| crystal | symmetry | functional | m$_h$ [m_0] |
|---|---|---|---|
| ordered Na$_{1.5}$Li$_{1.5}$As | R$\bar{3}$m | ML-r²SCAN | 0.78 |
| KBa2GaO4 | Pnma | ML-r²SCAN | 6.2 |
| sodium bismuth oxide (Na$_2$Bi$_4$O$_7$) | P$\bar{6}$2c | ML-r²SCAN+rVV10 | 2.59 |
| Ba$_6$Sb$_2$PN | P2$_1$/c | ML-r²SCAN+rVV10 | 1.17 |
| Ba$_{16}$Sb$_4$AsP$_3$O$_4$ | P2$_1$ | ML-r²SCAN+rVV10 | 1.19 |
| YAsO4 | Cmcm | ML-r²SCAN | 2.86 |
| calcium zirconium oxide (CaZrO$_3$) | I4/mcm | ML-r²SCAN | 1.75 |
| Na$_2$PuPo$_2$S | C2/m | ML-r²SCAN | 1.14 |
| potassium neodymium bromide (K$_3$NdBr$_6$) | C2 | ML-r²SCAN+rVV10 | 7.1 |
| yttrium zirconium tantalum nitride (YZrTaN$_4$) | Pnma | ML-r²SCAN | 0.81 |
| YGaOS$_2$ | Pca2$_1$ | ML-r²SCAN | 1.33 |
| FeNb$_3$(AsO$_4$)$_6$ | R3 | ML-r²SCAN+U | 15.6 |
| Hf3CoWO6Se3 | P63/m | ML-r²SCAN | 1.96 |
| ZnGa(CN$_2$)N | Cmm2 | ML-r²SCAN+rVV10 | 1.40 |
| Ho$_2$Si$_2$O$_7$ | Pmc2$_1$ | ML-r²SCAN | 5.5 |
| olivine-type Ca$_2$SiSe$_4$ | - | ML-r²SCAN+rVV10 | 1.58 |
| Y$_3$Mg$_3$Nb$_2$O$_{10}$F$_5$ | R3m | ML-r²SCAN | 2.76 |
| ordered ZnCd$_2$Sb$_{0.25}$As$_{0.75}$P | P1 | ML-r²SCAN+rVV10 | 0.40 |
| gadolinium platinum niobium oxide (GdPtNbO$_6$) | P1 | ML-r²SCAN | 3.07 |
| Ca$_2$Ti$_3$Ge$_9$Se$_{11}$ | P$\bar{1}$ | ML-r²SCAN+rVV10 | 1.01 |
| magnesium nickel tungsten oxide (Mg$_9$Ni$_3$W$_8$O$_{28}$) | P1 | ML-r²SCAN+U | 9.9 |
| Tl$_3$B$_2$Cl$_9$ | P$\bar{3}$m1 | ML-r²SCAN+U+rVV10 | 2.29 |
| ordered LaCd$_3$As$_{1.5}$P$_{1.5}$ | P$\bar{1}$ | ML-r²SCAN | 0.46 |
| ordered Ba$_2$MgW$_{0.4}$Mo$_{0.6}$O$_6$ | C2/m | ML-r²SCAN | 3.4 |
| C5H12N4 | I-4 | ML-r²SCAN+rVV10 | 6.8 |
| TeO$_2$(SeO$_3$) | Cc | ML-r²SCAN | 2.18 |
| WH$_6$N$_2$OSF$_2$ | P$\bar{1}$ | ML-r²SCAN+rVV10 | 5.0 |
| Tl$_4$Bi$_2$Au$_2$Se$_9$I$_2$Cl$_2$ | Pnma | ML-r²SCAN+rVV10 | 1.11 |
| zinc indium gallium oxide (Zn$_2$InGaO$_5$) | R3m | ML-r²SCAN | 2.69 |
| Np$_2$O$_3$Cl$_4$ | P$\bar{1}$ | ML-r²SCAN+rVV10 | 14.5 |
| copper nickel vanadium oxide (Cu$_3$NiV$_4$O$_{14}$) | P1 | ML-r²SCAN | 11.2 |
| cesium cadmium yttrium fluoride (CsCdYF$_6$) | P2$_1$ | ML-r²SCAN | 7.7 |